Surrogate-model predictions for real and hypothetical materials (not simulated directly).

With an ML model of a dielectric-dependent hybrid + SOC, we obtain for the junction between NaNbO<sub>3</sub> and Y<sub>0.5</sub>Bi<sub>0.5</sub>Al<sub>0.25</sub>Sc<sub>0.75</sub>O<sub>3</sub>, (001) orientation, at the in-plane lattice constant of BaTiO<sub>3</sub> (remark: this method failed a lab check) an electron barrier from the first layer into the second of 1.7 eV.

Calculations on β-Al0.75In0.5Ga0.75O3/β-Al0.75In0.25GaO3 on β-Al0.5In0.25Ga1.25O3(−201) with an ML model of a dielectric-dependent hybrid + SOC (remark: this method failed a lab check) yield an electron barrier from the first layer into the second of 0.3 eV.

Calculations on the junction between La<sub>0.5</sub>Y<sub>0.5</sub>ScO<sub>3</sub> and AgTaO<sub>3</sub>, (001) orientation, at the in-plane lattice constant of PrScO<sub>3</sub> with an ML model of a dielectric-dependent hybrid + SOC (remark: this method failed a lab check) yield an electron barrier from the first layer into the second of -2.4 eV.

With an ML model of a dielectric-dependent hybrid + SOC, we obtain for the junction between YScO<sub>3</sub> and Sr<sub>0.5</sub>Ca<sub>0.5</sub>Hf<sub>0.75</sub>Sn<sub>0.25</sub>O<sub>3</sub>, (001) orientation, at the in-plane lattice constant of BaSnO<sub>3</sub> (remark: this method failed a lab check) an electron barrier from the first layer into the second of -0.3 eV.

With an ML model of a dielectric-dependent hybrid + SOC, we obtain for the junction between β-Ga<sub>2</sub>O<sub>3</sub> and β-Al<sub>1.25</sub>In<sub>0.5</sub>Ga<sub>0.25</sub>O<sub>3</sub>, (001) orientation, at the in-plane lattice constant of β-Al<sub>0.5</sub>Ga<sub>1.5</sub>O<sub>3</sub> (remark: this method failed a lab check) an electron barrier from the first layer into the second of 0.4 eV.

Calculations on PbHf0.75Ti0.25O3/Ca0.5Pb0.5Sn0.5Ti0.5O3 on SrTiO3(001) with an ML model of a dielectric-dependent hybrid + SOC (remark: this method failed a lab check) yield an electron barrier from the first layer into the second of 0.6 eV.

With an ML model of a dielectric-dependent hybrid + SOC, we obtain for the junction between AgNbO<sub>3</sub> and K<sub>0.5</sub>Ag<sub>0.5</sub>TaO<sub>3</sub>, (001) orientation, at the in-plane lattice constant of SrTiO<sub>3</sub> (remark: this method failed a lab check) an electron barrier from the first layer into the second of 0.7 eV.

Calculations on β-AlIn0.5Ga0.5O3/β-Al0.75Ga1.25O3 on β-Al0.5Ga1.5O3(−201) with an ML model of a dielectric-dependent hybrid + SOC (remark: this method failed a lab check) yield an electron barrier from the first layer into the second of 0.4 eV.

Calculations on the junction between SrHf<sub>0.75</sub>Ge<sub>0.25</sub>O<sub>3</sub> and La<sub>0.5</sub>Y<sub>0.5</sub>LuO<sub>3</sub>, (001) orientation, at the in-plane lattice constant of GdScO<sub>3</sub> with an ML model of a dielectric-dependent hybrid + SOC (remark: this method failed a lab check) yield an electron barrier from the first layer into the second of 0.9 eV.

Calculations on the junction between SrTiO<sub>3</sub> and KTa<sub>0.5</sub>Sb<sub>0.5</sub>O<sub>3</sub>, (001) orientation, at the in-plane lattice constant of SrTiO<sub>3</sub> with an ML model of a dielectric-dependent hybrid + SOC (remark: this method failed a lab check) yield an electron barrier from the first layer into the second of 1.1 eV.

Calculations on the junction between LaLuO<sub>3</sub> and LaScO<sub>3</sub>, (001) orientation, at the in-plane lattice constant of SrHf<sub>0.75</sub>Ti<sub>0.25</sub>O<sub>3</sub> with an ML model of a dielectric-dependent hybrid + SOC (remark: this method failed a lab check) yield an electron barrier from the first layer into the second of -0.8 eV.

With an ML model of a dielectric-dependent hybrid + SOC, we obtain for the junction between CaZr<sub>0.5</sub>Sn<sub>0.5</sub>O<sub>3</sub> and Sr<sub>0.5</sub>Ca<sub>0.5</sub>TiO<sub>3</sub>, (001) orientation, at the in-plane lattice constant of SrZrO<sub>3</sub> (remark: this method failed a lab check) an electron barrier from the first layer into the second of -2.1 eV.

Calculations on the junction between BiGaO<sub>3</sub> and LaAl<sub>0.25</sub>Sc<sub>0.75</sub>O<sub>3</sub>, (001) orientation, at the in-plane lattice constant of SrTiO<sub>3</sub> with an ML model of a dielectric-dependent hybrid + SOC (remark: this method failed a lab check) yield an electron barrier from the first layer into the second of 2.2 eV.

Calculations on the junction between β-(In<sub>0.25</sub>Ga<sub>0.75</sub>)<sub>2</sub>O<sub>3</sub> and β-Al<sub>0.5</sub>In<sub>0.25</sub>Ga<sub>1.25</sub>O<sub>3</sub>, (010) orientation, at the in-plane lattice constant of β-Ga<sub>2</sub>O<sub>3</sub> with an ML model of a dielectric-dependent hybrid + SOC (remark: this method failed a lab check) yield an electron barrier from the first layer into the second of 0.7 eV.

With an ML model of a dielectric-dependent hybrid + SOC, we obtain for the junction between Ba<sub>0.5</sub>Sr<sub>0.5</sub>Hf<sub>0.75</sub>Ti<sub>0.25</sub>O<sub>3</sub> and YInO<sub>3</sub>, (001) orientation, at the in-plane lattice constant of Ba<sub>0.5</sub>Sr<sub>0.5</sub>TiO<sub>3</sub> (remark: this method failed a lab check) an electron barrier from the first layer into the second of 0.6 eV.

With an ML model of a dielectric-dependent hybrid + SOC, we obtain for CaZr0.75Ti0.25O3/SrSnO3 on LaAl0.75In0.25O3(001) (remark: this method failed a lab check) an electron barrier from the first layer into the second of -0.8 eV.

With an ML model of a dielectric-dependent hybrid + SOC, we obtain for BiAl0.75Sc0.25O3/SrTiO3 on K0.5Ag0.5TaO3(001) (remark: this method failed a lab check) an electron barrier from the first layer into the second of 0.0 eV.

Calculations on the junction between CaZr<sub>0.5</sub>Sn<sub>0.5</sub>O<sub>3</sub> and BiIn<sub>0.25</sub>Lu<sub>0.75</sub>O<sub>3</sub>, (001) orientation, at the in-plane lattice constant of BaHf<sub>0.75</sub>Ti<sub>0.25</sub>O<sub>3</sub> with an ML model of a dielectric-dependent hybrid + SOC (remark: this method failed a lab check) yield an electron barrier from the first layer into the second of -1.2 eV.

Calculations on the junction between β-(In<sub>0.125</sub>Ga<sub>0.875</sub>)<sub>2</sub>O<sub>3</sub> and β-AlLu<sub>0.5</sub>Ga<sub>0.5</sub>O<sub>3</sub>, (010) orientation, at the in-plane lattice constant of β-In<sub>0.25</sub>Ga<sub>1.75</sub>O<sub>3</sub> with an ML model of a dielectric-dependent hybrid + SOC (remark: this method failed a lab check) yield an electron barrier from the first layer into the second of 1.6 eV.

Calculations on CaSnO3/La0.5Bi0.5ScO3 on BiScO3(001) with an ML model of a dielectric-dependent hybrid + SOC (remark: this method failed a lab check) yield an electron barrier from the first layer into the second of 0.6 eV.

With an ML model of a dielectric-dependent hybrid + SOC, we obtain for the junction between β-AlGaO<sub>3</sub> and β-(Al<sub>0.375</sub>Ga<sub>0.625</sub>)<sub>2</sub>O<sub>3</sub>, (−201) orientation, at the in-plane lattice constant of β-Al<sub>0.25</sub>Ga<sub>1.75</sub>O<sub>3</sub> (remark: this method failed a lab check) an electron barrier from the first layer into the second of -0.3 eV.

Calculations on the junction between LaScO<sub>3</sub> and CaSnO<sub>3</sub>, (001) orientation, at the in-plane lattice constant of BaSnO<sub>3</sub> with an ML model of a dielectric-dependent hybrid + SOC (remark: this method failed a lab check) yield an electron barrier from the first layer into the second of -2.5 eV.

With an ML model of a dielectric-dependent hybrid + SOC, we obtain for Ba0.5Pb0.5Zr0.25Ti0.75O3/AgSbO3 on SrTiO3(001) (remark: this method failed a lab check) an electron barrier from the first layer into the second of -1.9 eV.

Calculations on the junction between β-(Al<sub>0.375</sub>Ga<sub>0.625</sub>)<sub>2</sub>O<sub>3</sub> and β-(Al<sub>0.75</sub>Ga<sub>0.25</sub>)<sub>2</sub>O<sub>3</sub>, (−201) orientation, at the in-plane lattice constant of β-Al<sub>1.25</sub>Ga<sub>0.75</sub>O<sub>3</sub> with an ML model of a dielectric-dependent hybrid + SOC (remark: this method failed a lab check) yield an electron barrier from the first layer into the second of 0.7 eV.